Estimated by a model fitted to DFT

estimated r²SCAN+rVV10 predicts that Pna21 CdP2(010) on Fm-3m Cs2PbCl6(100) has a work of interfacial separation of 0.6 J/m2. estimated r²SCAN+rVV10 predicts that Pm-3m PdCu3(100) on Fm-3m LaBi(100) has a work of interfacial separation of 2 J/m2. estimated r²SCAN+rVV10 gives a film of GeO2 (100) (P4_2/mnm) on Ba2SnO4 (001) (I4/mmm) a work of interfacial separation of 0.4 J/m2. estimated r²SCAN+rVV10 gives Fm-3m ErSb(100) on F-43m NiMnSb(110) a work of interfacial separation of 1.5 J/m2. estimated r²SCAN+rVV10 predicts that a film of Mo3Si (110) (Pm-3n) on KZnF3 (110) (Pm-3m) (remark: this method failed a lab check: work of separation) has a work of interfacial separation of 1.5 J/m2. estimated r²SCAN+rVV10 predicts that a film of YRh2 (110) (Fd-3m) on B6As (10-11) (R-3m) (remark: this method failed a lab check: work of separation) has a work of interfacial separation of 4 J/m2. estimated r²SCAN+rVV10 gives Fm-3m ScAs(100) on I41/amd TiO2(112) (remark: this method failed a lab check: work of separation) a work of interfacial separation of 1.6 J/m2. estimated r²SCAN+rVV10 predicts that a film of YB12 (100) (Fm-3m) on HfSi (210) (Pnma) has a work of interfacial separation of 3.5 J/m2. estimated r²SCAN+rVV10 gives P-6m2 WC(10-10) on P63/mmc Os(0001) a work of interfacial separation of 5.4 J/m2. estimated r²SCAN+rVV10 gives I-42m Cu2CdSnTe4(001) on Fm-3m MgSe(100) a work of interfacial separation of 0.4 J/m2. estimated r²SCAN+rVV10 gives a film of Sr (10-10) (P6_3/mmc) on TaB2 (10-11) (P6/mmm) a work of interfacial separation of 1.8 J/m2. estimated r²SCAN+rVV10 gives a film of Gd2BiO2 (101) (I4/mmm) on Ti (0001) (P6_3/mmc) a work of interfacial separation of 2.9 J/m2. estimated r²SCAN+rVV10 gives a film of TiB2 (0001) (P6/mmm) on IrGe4 (0001) (P3_121) a work of interfacial separation of 4.5 J/m2. estimated r²SCAN+rVV10 predicts that a film of YSi2 (001) (I4_1/amd) on MgGeP2 (001) (I-42d) (remark: this method failed a lab check: work of separation) has a work of interfacial separation of 1.9 J/m2. estimated r²SCAN+rVV10 gives a film of Sc2C (0001) (P-3m1) on WC (10-10) (P-6m2) a work of interfacial separation of 4.7 J/m2. estimated r²SCAN+rVV10 predicts that a film of LaNbO4 (22-1) (C2/c) on RbTmO2 (10-14) (R-3m) has a work of interfacial separation of 1.1 J/m2.